Estimated by a model fitted to DFT

Compound, Space group, System, Theory, Remark, Result
monoclinic HfO2, -, Ba on Hf's site next to Fe on Hf's site, ML-predicted HSE06, -, fixed-charge binding energy (q = -2) 0.85 eV
3C-SiC, -, first-neighbour pair formed by substitutional Al on the Si site and the Fe interstitial, ML-predicted HSE06, -, binding energy (positive if they attract) (Fermi level at the valence band's top) 1.42 eV
monoclinic ZrO2, P21/c, Ge_Zr-W_Zr pair, ML-HSE06, -, energy gain upon Ge_Zr(-2) + W_Zr(-1) → Ge_Zr–W_Zr(-3) -0.25 eV
cubic InP, F-43m, Zr on the In site paired with interstitial Cr, ML-HSE06, -, pair binding energy at total charge +2 -0.18 eV
C, Fd-3m, "migration of interstitial Nb, diamond-cubic, charge -1", ML-HSE06, -, rate-limiting migration barrier 3.78 eV
θ-Al2O3, -, Na_Al-O_Al pair, surrogate HSE06, -, binding energy at E_F = mid-gap 1.46 eV
diamond cubic Si, Fd-3m, F_i defect with the Fe interstitial as its nearest neighbour, ML-predicted HSE06, -, binding energy for all-neutral constituents 1.26 eV
bulk 2H-MoS2, -, one Be atom in place of a host Mo atom and As on the Mo sublattice on neighbouring sites, ML-HSE06, -, binding energy of the -1 complex 0.78 eV
zinc-blende GaAs, -, nearest-neighbour pair of Se on the As sublattice and F on the As sublattice, estimated HSE06, -, pair binding energy at total charge +1 0.48 eV
α-quartz SiO2, -, vacancy of Si next to interstitial Na, estimated HSE06, -, charge-conserving binding energy for v_Si(-4) + Na_i(+1) → v_Si–Na_i(-3) 5.39 eV
β-Ga2O3, C2/m, 1NN complex of Cl on the O sublattice with the Li interstitial, ML-estimated HSE06, -, binding energy with the Fermi level at mid-gap -0.35 eV
"Hf0.5Zr0.5O2 in hafnia's polar orthorhombic form, with Hf and Zr in alternate (001) planes", -, La occupying one Zr site and a single K interstitial side by side, surrogate HSE06, shallow levels aren't counted, energy of the +2/+1 transition above the valence band top 0.47 eV
anatase TiO2, I41/amd, Ga-on-Ti substitution next to Cl at a site normally held by O, ML-HSE06, shallow levels aren't counted, ε(+7/+6) referenced to the valence band edge 0.33 eV
orthorhombic Si2N2O, -, nearest-neighbour pair of substitutional Zr on the Si site and one H atom in an interstitial position, ML-predicted HSE06, shallow levels aren't counted, location of ε(-1/-3) above the valence band edge 6.52 eV
HfSiO4, I41/amd, La occupying one Hf site paired with the Re_Hf substitutional defect at nearest-neighbour distance, estimated HSE06, shallow levels aren't counted, (-2/-3) level measured from the valence band maximum 6.42 eV
SnO2, P42/mnm, "C migration by the vacancy mechanism, rutile, on O's site, paired with a vacancy of O, charge +2", estimated r2SCAN, -, long-range migration barrier 2.09 eV
rutile GeO2, -, one Zn atom in place of a host Ge atom immediately neighbouring the N_O substitutional defect, ML-estimated HSE06, -, pair binding energy for a Fermi level at the conduction band's bottom -1.23 eV
bixbyite In2O3, -, complex of substitutional Te on the O sublattice and Y on the In site, surrogate HSE06, -, binding energy (positive if they attract) (Te_O(+4) + Y_In(0) → Te_O–Y_In(+4)) 0.31 eV
germanium, -, N_Ge-F_i pair, estimated HSE06, -, binding energy (positive if they attract) (N_Ge(-1) + F_i(-1) → N_Ge–F_i(-2)) 0.31 eV
α-GaN, -, single Li interstitial immediately neighbouring the Ga interstitial, ML-predicted HSE06, -, binding energy (positive if they attract) (Ga_i(+3) + Li_i(+1) → Ga_i–Li_i(+4)) -1.02 eV
2H-AlN, -, zinc substituting for aluminum beside indium replacing an aluminum atom, ML-estimated HSE06, -, binding energy for E_F pinned at the valence band's top 0.01 eV
bixbyite Sc2O3, -, substitutional I on the O sublattice paired with a Ti_Sc substitution, ML-predicted HSE06, shallow levels aren't counted, energy of the +2/+1 transition above the valence band top 3.61 eV
zinc-blende GaP, -, O on P moving with a neighbouring V_P in charge state +2, ML-predicted r2SCAN, -, hopping barrier for long-range diffusion 2.66 eV
bulk hexagonal BN, -, single B vacancy directly beside a single Lu atom replacing B, ML-HSE06, -, complex binding energy with E_F at the valence band's top 4.39 eV